{"formula": "Se20H14N2Te8", "sg": "#2", "xc": "ML-DFT-HSE06", "predicted Eg^dir [eV]": 1.58}
{"formula": "Cr5CdInSe3S7", "sg": "#2", "xc": "ML-DFT-HSE06", "predicted Eg^dir [eV]": 1.59}
{"formula": "C12H12Cl2CoP2", "sg": "#2", "xc": "ML-r²SCAN+rVV10", "predicted Eg^dir [eV]": 1.81}
{"formula": "Sr11InP9", "sg": "#45", "xc": "ML-r²SCAN+rVV10", "predicted Eg^dir [eV]": 1.69}
{"formula": "CaTi2CuF12", "sg": "#11", "xc": "ML-DFT-r2SCAN", "predicted Eg^dir [eV]": 1.74}
{"formula": "CsEuBi", "sg": "#129", "xc": "ML-GW (G0W0 from r²SCAN)", "predicted Eg^dir [eV]": 1.13}
{"formula": "Ga2AlSbTe6", "sg": "#14", "xc": "ML-r²SCAN+rVV10", "predicted Eg^dir [eV]": 1.13}
{"formula": "RbPuSeS", "sg": "#160", "xc": "ML-DFT-HSE06", "predicted Eg^dir [eV]": 2.36}